None of the values below was calculated or measured; each is a machine-learned estimate of what the named method would yield. Some random noise has been added.

Estimated pairing energy (neutral defects, positive means attraction) for a defect pair of a Li substitutional on Si and a vanadium interstitial in 4H-SiC (estimated DFT-HSE06): 5.95 eV.
Note on interstitial Au next to interstitial Zr in tetragonal SrTiO3 (I4/mcm): binding energy (positive if they attract) (between neutral defects) with estimated DFT-HSE06 is 1.70 eV.
Within estimated DFT-r2SCAN, the solute segregation energy (energy with the dopant at its preferred interface site less that with it in the semiconductor) for nitrogen occupying one Si site at the interface of PdAs2 (relaxed from COD 9012346) on Si(100) (remark: an idealized interface) comes to -2.6 eV.
The estimated DFT-HSE06 result for the binding energy (> 0 is attractive) for neutral defects of Ca on Zn's site next to Cr on Ga's site in InGaZnO4 (P2/m, an ordered alloy) is about 0.6 eV.
The estimated DFT-HSE06 functional places the binding energy of the complex for neutral defects (isolated defects minus complex) for the W_{Si}-Pd_{i} complex in zinc-blende SiGe (chemically ordered alloy) at 2.4 eV.
The estimated DFT-HSE06 functional places the binding energy for neutral pair from neutral constituents (positive = bound) for the Ni<sub>Ti</sub>-Zn<sub>i</sub> complex in tetragonal SrTiO<sub>3</sub> (I4/mcm) at about 4.01 eV.
Note that the estimated DFT-HSE06 association energy for neutral pair from neutral constituents (energy cost of separating the pair) for the S-Sb pair (S_{i}–Sb_{Te}) in zinc-blende ZnTe is 1.07 eV.
If estimated DFT-HSE06 is used for Fe on Si's site next to interstitial C in diamond cubic Si (Fd-3m), the resulting pair binding energy (positive means attraction) for neutral defects is 2.16 eV.
At the estimated DFT-HSE06 level, the binding energy (positive if they attract) (between neutral defects) for a complex of a S substitutional and interstitial Zr in Ge is about 1.9 eV.
The impurity-modified work of separation obtained with estimated r²SCAN+rVV10 for the Pd(111)/Zr-terminated ZrB2(0001) interface after the addition of hydrogen at an areal density of 6.6 nm^-2 (remark: this method has passed no lab check, and failed one on pairs that react) is about 4.0 J m⁻².
Modelling a vacancy decorated with one Sn and one In on adjacent substitutional sites in diamond cubic Si (Fd-3m) with estimated DFT-HSE06, one finds that the total binding energy (neutral cluster relative to all its separate neutral parts, positive if bound) is about 2.8 eV.
